Machine-learning estimates for known or invented materials (not calculations).

Crystal; Theory; Remark; Work of separation [J/m²]
ScSe3 bilayer; ML-r2SCAN+rVV10; this method failed a lab check; 0.38
bilayer CoTe; ML-r2SCAN+rVV10; this method failed a lab check; 0.37
BeSbSe3 bilayer; ML-r2SCAN+rVV10; this method failed a lab check; 0.30
InSBr bilayer; ML-r2SCAN+rVV10; this method failed a lab check; 0.20
NiGa2Te4 bilayer; ML-r2SCAN+rVV10; this method failed a lab check; 0.28
RbHg5Cl11 bilayer; ML-r2SCAN+rVV10; this method failed a lab check; 0.37
CdSeO3(Cu2O) bilayer; ML-r2SCAN+rVV10; this method failed a lab check; 0.39
InGeSe3 bilayer; ML-r2SCAN+rVV10; this method failed a lab check; 0.26
WFeCl5 bilayer; ML-r2SCAN+rVV10; this method failed a lab check; 0.21
TcCl3 bilayer; ML-r2SCAN+rVV10; this method failed a lab check; 0.23
CuC2S2Te6H6 bilayer; ML-r2SCAN+rVV10; this method failed a lab check; 0.31
Re3Se4Cl bilayer; ML-r2SCAN+rVV10; this method failed a lab check; 0.34